Predictions of a model fitted to DFT (not calculations):

[ML-HSE06+D3] CuAlSi2P4 (space group I-42m): predicted bandgap energy = 1.30 eV
[ML-GW (G0W0 from r²SCAN)] CaAg2SiS4 (space group I-42m): predicted bandgap energy = 2.46 eV
[ML-HSE06] Ba12Hf10Al2S35 (space group P-1): predicted bandgap energy = 1.92 eV
[ML-HSE06] Li3CoFeS4 (space group Cm): predicted bandgap energy = 2.28 eV
[ML-HSE06] AlAg3Bi4O9 (space group Pc): predicted bandgap energy = 2.46 eV
[ML-HSE06] KGaAl2Br8 (space group R-3): predicted bandgap energy = 4.72 eV
[ML-HSE06] Mg16Y7WO24 (space group Pm): predicted bandgap energy = 0.92 eV
[ML-HSE06] Ba2Cu2AsP (space group P-6m2): predicted bandgap energy = 0.20 eV
[ML-HSE06] magnesium tetraborate (MgB4O7) (space group Ama2): predicted bandgap energy = 8.85 eV
[ML-GW (G0W0 from r²SCAN)] BeZn8CuSe8S2 (space group Imm2): predicted bandgap energy = 0.85 eV
[ML-HSE06] Rb2BaTa2O7 (space group I4/mmm): predicted bandgap energy = 3.55 eV
[ML-HSE06] Rb6CdCl8 (space group R-3): predicted bandgap energy = 5.44 eV
[ML-HSE06] MgSm2F8 (space group C2/m) (remark: 4f levels left out): predicted bandgap energy = 9.31 eV
[ML-HSE06+D3] AuAlP2Sn6 (space group P2/c): predicted bandgap energy = 0.00 eV
[ML-GW (G0W0 from r²SCAN)] W3MoTe12O48 (space group P-1): predicted bandgap energy = 3.38 eV
[ML-HSE06] BaIrP2O7 (space group P21/c): predicted bandgap energy = 3.12 eV
[ML-DD-r²SCANH with spin-orbit coupling] RbNaZrTe3 (space group C2/c): predicted bandgap energy = 1.69 eV
[ML-HSE06] C4H14N2O11Se2U (space group C2/c): predicted bandgap energy = 4.53 eV
[ML-HSE06] DyPd2As2 (space group R3) (remark: 4f levels left out): predicted bandgap energy = 0.00 eV
[ML-HSE06] Ag2Co2ThGeO4(SbO4)2 (space group C2/c): predicted bandgap energy = 2.19 eV
[ML-HSE06] C3H9Cl3AlN2O2 (space group Pca21): predicted bandgap energy = 5.70 eV
[ML-HSE06] Cs4CeU3S8 (space group R-3m): predicted bandgap energy = 0.34 eV
[ML-HSE06] Cr2ZrTe4 (space group C2/m): predicted bandgap energy = 0.00 eV
[ML-HSE06] Na2Al10Ga6Fe3 (space group P-1): predicted bandgap energy = 0.00 eV